Compound; Space group; Theory; Result
α-NaFeO2-type KBiSe2; -; ML-r²SCAN; high-frequency relative permittivity 8.2
YCuOS; I4/mmm, no. 139; ML-HSE; high-frequency relative permittivity 5.97
NaAl5S8; P-42m, no. 111; ML-r²SCAN; high-frequency dielectric constant ε∞ (r2SCAN) 4.22
FrScCu2SeF12; R3, no. 146; ML-r²SCAN; high-frequency dielectric constant ε∞ (r2SCAN) 2.80
Fe2W3O12; R-3, no. 148; ML-r²SCAN+U and HSE06; high-frequency relative permittivity 3.39
Sc2WO6; P2/c, no. 13; ML-HSE; high-frequency relative permittivity 4.62
K2Te2C2S2O6F15; P1, no. 1; ML-r²SCAN+rVV10 and HSE06; high-frequency relative permittivity 2.23
Ba2LaAg5O6; C2/m, no. 12; ML-r²SCAN+U; high-frequency relative permittivity 5.19
Cs3Mg2H7; P2_1/m, no. 11; ML-r²SCAN; high-frequency dielectric constant ε∞ (r2SCAN) 3.15
MgP2; P4_32_12, no. 96; ML-r²SCAN; high-frequency dielectric constant ε∞ (r2SCAN) 6.88
ZrNiSn; F-43m, no. 216; ML-HSE; high-frequency relative permittivity 18.3
SrAg2S2; P-3m1, no. 164; ML-r²SCAN and r²SCAN+rVV10; high-frequency relative permittivity 6.19
Ca2W3O8; P6_3mc, no. 186; ML-r²SCAN; high-frequency relative permittivity 4.89
Al72O71N24Se; Cm, no. 8; ML-r²SCAN; high-frequency dielectric constant ε∞ (r2SCAN) 3.29
Li4Al3Ge3O12Cl sodalite; -; ML-r²SCAN; high-frequency relative permittivity 2.51
Y2Pd2O7; Fd-3m, no. 227; ML-HSE; high-frequency relative permittivity 6.62